Neural-network predictions for real and hypothetical materials (not calculations)

Calculations on Ag<sub>3</sub>PO<sub>4</sub> [Pna2<sub>1</sub>] with ML-HSEsol yield a predicted bandgap of 1.95 eV.
With ML-DD-r2SCANH with spin-orbit coupling, we obtain for CaNd<sub>10</sub>O<sub>16</sub> (calcium neodymium oxide) [R3m] (remark: 4f levels left out) a predicted bandgap of 6.01 eV.
With ML-HSE06 hybrid DFT, we obtain for Ca6Se2Te3 [R-3m] a predicted bandgap of 0.00 eV.
With ML-HSE06 hybrid DFT, we obtain for Cs<sub>2</sub>Rb<sub>5</sub>H<sub>7</sub> (cesium rubidium hydride) [C2/m] a predicted bandgap of 3.54 eV.
Calculations on ordered Cs<sub>0.5</sub>Na<sub>0.5</sub>Cl [R-3m] with ML-HSE06 hybrid DFT yield a predicted bandgap of 6.17 eV.
Calculations on Ca<sub>4</sub>Fr<sub>6</sub>Cl<sub>7</sub>F<sub>7</sub> [P2<sub>1</sub>] with ML-HSE06 hybrid DFT yield a predicted bandgap of 6.35 eV.
Calculations on LaYW<sub>3</sub>O<sub>12</sub> (lanthanum yttrium tungsten oxide) [P1] with ML-HSE06 hybrid DFT yield a predicted bandgap of 5.31 eV.
With ML-HSE06 hybrid DFT, we obtain for the Ag-Cd-Pb compound Ag<sub>2</sub>CdPb [Fm-3m] a predicted bandgap of 0.00 eV.
Calculations on AuAl3N4 [Pm] with ML-evGW0 yield a predicted bandgap of 2.05 eV.
With ML-HSE06 hybrid DFT, we obtain for LiSe (lithium selenide) [C2/c] a predicted bandgap of 1.38 eV.
With ML-HSE06 hybrid DFT, we obtain for SrYAl<sub>3</sub>O<sub>7</sub> (strontium yttrium aluminum oxide) [Cmm2] a predicted bandgap of 6.01 eV.
With ML-HSE06 hybrid DFT, we obtain for Si2O3 [P-31c] a predicted bandgap of 5.46 eV.
Calculations on Na3Li3Sc4O9 [R3m] with ML-HSE06 hybrid DFT yield a predicted bandgap of 5.18 eV.
With ML-HSE06 hybrid DFT, we obtain for Ba8SiSn4B3As4 [P-6m2] a predicted bandgap of 0.00 eV.
With ML-HSE06 hybrid DFT, we obtain for Mn<sub>5</sub>ZrC<sub>6</sub> (manganese zirconium carbide) [C2/m] a predicted bandgap of 0.00 eV.
With ML-DD-r2SCANH with spin-orbit coupling, we obtain for Na<sub>2</sub>AgTaS<sub>4</sub> (sodium silver tantalum sulfide) [Cm] a predicted bandgap of 3.67 eV.
Calculations on CsNa<sub>2</sub>BiBr<sub>6</sub> (cesium sodium bismuth bromide) [R3] with ML-HSE06 hybrid DFT yield a predicted bandgap of 4.41 eV.
Calculations on KTl<sub>2</sub>PbCl<sub>5</sub> (potassium thallium lead chloride) [Cmc2<sub>1</sub>] with ML-HSE06 hybrid DFT yield a predicted bandgap of 3.58 eV.
With ML-HSE06 hybrid DFT, we obtain for TlBe2(BO3)Cl2 [R32] a predicted bandgap of 5.61 eV.
With ML-HSE06 hybrid DFT, we obtain for C<sub>2</sub>H<sub>3</sub>RbN<sub>8</sub>O<sub>2</sub> [C2/c] a predicted bandgap of 4.63 eV.
Calculations on NiGaS<sub>2</sub> (nickel gallium sulfide) [I-42d] with ML-HSE06 hybrid DFT yield a predicted bandgap of 1.17 eV.
With ML-HSE06 hybrid DFT, we obtain for C<sub>13</sub>H<sub>15</sub>NO<sub>4</sub>Zn [P-1] a predicted bandgap of 4.37 eV.
With ML-HSE06 hybrid DFT, we obtain for CsAgIn<sub>2</sub>Br<sub>8</sub> (cesium silver indium bromide) [Pna2<sub>1</sub>] a predicted bandgap of 3.36 eV.
With ML-HSE06 hybrid DFT, we obtain for Sb<sub>8</sub>Te<sub>3</sub> [R-3m] a predicted bandgap of 0.00 eV.
With ML-HSE06 hybrid DFT, we obtain for Mg<sub>3</sub>S<sub>5</sub> (magnesium sulfide) [P6<sub>3</sub>/mcm] a predicted bandgap of 2.68 eV.
Calculations on Hg<sub>2</sub>ZnMgS<sub>4</sub> (mercury zinc magnesium sulfide) [Fm-3m] with an ML model of an optimally tuned hybrid with spin-orbit coupling yield a predicted bandgap of 1.30 eV.
Calculations on K<sub>5</sub>BaPd<sub>9</sub>Se<sub>12</sub> (potassium barium palladium selenide) [Fmm2] with ML-HSE06 hybrid DFT yield a predicted bandgap of 0.08 eV.
Calculations on Li<sub>4</sub>SiGe<sub>7</sub>N<sub>12</sub> [Cmc2<sub>1</sub>] with ML-HSE06 hybrid DFT yield a predicted bandgap of 4.24 eV.
With an ML model of an optimally tuned hybrid with spin-orbit coupling, we obtain for Lu7Nb3O18 [P1] a predicted bandgap of 5.17 eV.
Calculations on In<sub>3</sub>TaTe<sub>4</sub> (indium tantalum telluride) [I-43m] with ML-HSE06 hybrid DFT yield a predicted bandgap of 1.63 eV.
Calculations on Se12H18Dy2Cl2NiO20 [P-1] with ML-HSE06 hybrid DFT (remark: 4f levels left out) yield a predicted bandgap of 3.45 eV.
Calculations on Sn(BF4)F [P21] with ML-HSE06 hybrid DFT yield a predicted bandgap of 6.04 eV.